Properties predicted by machine learning for known or invented materials (not first-principles results).

Formula	Symmetry	Method	Result
orthorhombic Ba₂ScAlS₅	Cmc2₁, No. 36	ML-DFT (r2SCAN)	electronic contribution to the dielectric constant from r2SCAN 5.06
Sr3CaTa2O9	Pmma	ML-hybrid DFT (HSE06)	high-frequency relative permittivity 3.70
rhombohedral YBi₃Mn₄O₁₄	R32, No. 155	ML-hybrid DFT (HSE06)	high-frequency relative permittivity 7.62
monoclinic KGaTi₂O₆	P2₁/c, No. 14	ML-DFT (r2SCAN)	high-frequency relative permittivity 3.73
rhombohedral B₂Mo₃Se₈S₄	R3, No. 146	ML-hybrid DFT (HSE06)	high-frequency relative permittivity 7.55
Cs2InSb2	Cmcm	ML-HSE06, on the structure from r2SCAN+rVV10	electronic contribution to the relative permittivity at the HSE06 level 7.38
tetragonal Sr₂TaCrO₆	I4/m, No. 87	ML-r2SCAN+U and HSE06	high-frequency relative permittivity 4.38
Hf6SnO13	P-1	ML-hybrid DFT (HSE06)	high-frequency relative permittivity 4.50
orthorhombic KInTe₂Br₅	Pnna, No. 52	ML-DFT (r2SCAN)	high-frequency relative permittivity 4.49
Mg2CdTeS2	Cmc21	ML-DFT (r2SCAN)	electronic contribution to the dielectric constant from r2SCAN 4.79
Li2InGaTe4	I-4	ML-DFT (r2SCAN)	electronic contribution to the dielectric constant from r2SCAN 6.44
rhombohedral ordered NaIn₀.₇₅Al₀.₂₅S₂	R3̄m, No. 166	ML-r2SCANh	high-frequency relative permittivity 5.16
monoclinic ordered CuScTe₀.₅Se₁.₅	C2, No. 5	ML-hybrid DFT (HSE06)	high-frequency relative permittivity 7.59
kesterite Ag₂CdSnSe₄	-	ML-HSEsol	high-frequency relative permittivity 7.60
triclinic CuSeO₄·H₂O	P1̄, No. 2	ML-hybrid DFT (HSE06)	high-frequency relative permittivity 2.96
monoclinic K₆UV₃Ag₃Br₂₄	P2₁/c, No. 14	ML-r2SCAN+U and HSE06	high-frequency relative permittivity 3.83
monoclinic Cu(OH)Br	P2₁/c, No. 14	ML-hybrid DFT (HSE06)	high-frequency relative permittivity 3.94
rhombohedral Sr₂ZrGeO₆	R3̄, No. 148	ML-DFT (r2SCAN)	high-frequency relative permittivity 4.09
tetragonal Ca₃GeSe₅	I4cm, No. 108	ML-hybrid DFT (HSE06)	high-frequency relative permittivity 5.95
trigonal CsCrSe₂	P3̄m1, No. 164	ML-r2SCAN and PBEsol+U	high-frequency relative permittivity 8.6
trigonal LaAlAgBr₇	P3̄, No. 147	ML-DFT (r2SCAN)	electronic contribution to the dielectric constant from r2SCAN 3.50
SrCaN12	P21/m	ML-hybrid DFT (HSE06)	high-frequency relative permittivity 2.92
monoclinic Be₃Si₄C₃NF₇	P2, No. 3	ML-DFT (r2SCAN)	electronic contribution to the dielectric constant from r2SCAN 3.02
monoclinic CaCuGe₂O₆	C2/c, No. 15	ML-HSE06, on the structure from r2SCAN+U	high-frequency relative permittivity 3.38